# A fitted model's guesses for real and hypothetical materials

With ML-r²SCAN, we obtain for Ag4HfSc [Fmmm] an estimated band gap of 0.00 eV.

Calculations on TiAl(101) bonded to TiSi2(001) (C49 structure) with ML-r2SCAN+rVV10 (remark: this method failed a lab check) yield a work of separation of 3.46 J/m².

With ML-r²SCAN, we obtain for amorphous Sb51As4S32Se13 (remark: a learned potential made the glass) a static dielectric constant of 27.2.

With ML-r2SCAN+rVV10 with HSE06 band edges, we obtain for Ni(001) on HfGeO4(001) (scheelite structure) an electron barrier of 2.07 eV.

With ML-r2SCAN with HSE06's shift, we obtain for amorphous Si0.68Te0.19Ga0.13 (remark: a learned potential made the glass; this method failed a lab check) an estimated Tauc gap of 0.99 eV.

With ML-r2SCAN+rVV10 with HSE06 band edges, we obtain for Bi(0001) bonded to La2O3(0001) (A-type sesquioxide type) an electron barrier of 2.83 eV.

Calculations on ML HfS2/PdBi2 with ML-r2SCAN+rVV10 with HSE06 band edges (remark: this method failed a lab check) yield an electron barrier of 0.24 eV.

Calculations on amorphous Si0.51Sr0.39Ti0.1O1.61 with ML-r²SCAN (remark: a learned potential made the glass) yield a formation energy of -3.14 eV/atom.

Calculations on amorphous Zr0.72La0.28O1.86 with ML-r2SCAN with HSE06's shift (remark: a learned potential made the glass; this method failed a lab check) yield an estimated Tauc gap of 5.18 eV.

Calculations on MgSnB2Se6 [R3m] with ML-r2SCANh yield a static dielectric constant of 11.4.

Calculations on Ag6OF4 [Cc] with ML-r²SCAN yield an electron effective mass of 0.72 electron masses.

Calculations on a S vacancy in WCuAgS4 [I222] with ML-r2SCAN with HSE06 band edges (remark: further charges may be stable) yield a transition level above valence band (0/-1) of 2.23 eV.

With ML-r2SCAN with HSE06's shift, we obtain for amorphous P69La31 oxide (remark: a learned potential made the glass; this method failed a lab check) an estimated Tauc gap of 6.89 eV.

Calculations on amorphous As0.61Sb0.23Ge0.16 with ML-r2SCAN+rVV10 (remark: a learned potential made the glass) yield a formation energy of 0.09 eV/atom.

With ML-r²SCAN, we obtain for TlScP2Se6 [R-3m] a mean lattice thermal conductivity with one isotope of each element at 300 K by the Boltzmann equation in r2SCAN of 0.51 W/(m K).

Calculations on the Zn0.03125Pt0.96875/Al0.5In0.5P heterojunction (substrate: Si0.75Ge0.25(110)) with ML-HSE06 with spin–orbit coupling (remark: this method failed a lab check) yield a hole barrier from the first layer into the second of 0.32 eV.

Calculations on ordered Ag2BaTe0.25SeS1.75 [P1] with ML-DD-r2SCANH with spin-orbit coupling yield an estimated band gap of 1.35 eV.

With ML-r2SCAN+U, we obtain for a (010)-oriented Ba2GeO4 surface [Pbca] (from the bulk band edges) an ionization energy of 4.54 eV.

Calculations on the Ge0.5Si0.5/Ge0.53125Si0.46875 heterojunction (substrate: GaAs(110)) with ML-HSE06 with spin–orbit coupling (remark: this method failed a lab check) yield a hole barrier from the first layer into the second of -0.01 eV.

With ML-r2SCAN+rVV10 with HSE06 band edges, we obtain for the tetragonal Si3Ge(112) [diamond structure (110)]/cubic Li2S(110) heterojunction a valence offset (film less substrate) of 2.86 eV.

With ML-r2SCAN+rVV10, we obtain for GeSiS3 [Pc] an estimated band gap of 2.33 eV.

Calculations on LiGe3SbSe5 [R3m] (for T = 300 K) with ML-r²SCAN yield an isotopically pure lattice thermal conductivity of 0.99 W/(m K).

Calculations on a (31-1)-oriented GaFeBaO4 surface [P21/c] with ML-r²SCAN yield an ionization energy of 4.90 eV.

Calculations on a neutral Te vacancy in PtSbTe [P21/c] (Te-rich limit) with ML-r²SCAN yield a formation energy of 2.03 eV.

Calculations on the InAs/Al0.8125In0.1875Sb heterojunction (substrate: In0.75Ga0.25As(001)) with ML-HSE06 with spin–orbit coupling (remark: this method failed a lab check) yield an electron barrier from the first layer into the second of 1.17 eV.

With ML-r²SCAN, we obtain for BaCeSc3GaN6 [P3] a formation energy of -1.52 eV per atom.

With ML-r2SCAN+rVV10, we obtain for a (110)-oriented Hg2MgSe3 surface [Cmc21] (from the bulk band edges) an ionization energy of 5.86 eV.

Calculations on Fm-3m Pb(110) on P63/mmc InGaO3(0001) with ML-r2SCAN+rVV10 with HSE06 band edges (remark: this method failed a lab check) yield an electron barrier of -0.27 eV.

With ML-HSE06, on the structure from r2SCAN+U, we obtain for Bi2Cu5Nb2O12 [P21212] an electronic permittivity of 5.51.

With ML-r2SCAN+U, we obtain for MnCaTeS6 [P-31c] (remark: without LO-TO splitting) a highest zone-center phonon of 375 cm⁻¹.

With ML-r2SCAN+rVV10, we obtain for ordered Hf0.4Zr0.6MoO5 [C2] an estimated band gap of 3.11 eV.

With ML-r²SCAN, we obtain for Na2SeO4 [Fddd] an electronic permittivity by r2SCAN of 2.39.